Values estimated by a neural network for possibly hypothetical materials

face-centered tetragonal indium, dilute Hf solute by ML-r2SCAN → dissolution energy from the elemental solute 0.1 eV
chromium (#229), dilute Rh solute by ML-r2SCAN → dissolution energy from the elemental solute 0.2 eV
nickel, dilute Mn solute by ML-r2SCAN → dissolution energy from the elemental solute -0.4 eV
Al (Fm-3m), dilute Si solute by ML-r2SCAN → dissolution energy from the elemental solute 0.7 eV
Tc (I-43m), dilute Sn solute by ML-r2SCAN → dissolution energy from the elemental solute 0.1 eV
zirconium (#194), dilute Sn solute by ML-r2SCAN → dissolution energy from the elemental solute -1.3 eV
Ga (P63/mmc), dilute Cr solute by ML-r2SCAN → dissolution energy from the elemental solute 0.3 eV
rhodium, dilute Ti solute by ML-r2SCAN → dissolution energy from the elemental solute -2.7 eV
A15 tungsten, dilute Y solute by ML-r2SCAN → dissolution energy from the elemental solute 2.9 eV
body-centered cubic vanadium, dilute Mo solute by ML-r2SCAN → dissolution energy from the elemental solute -0.3 eV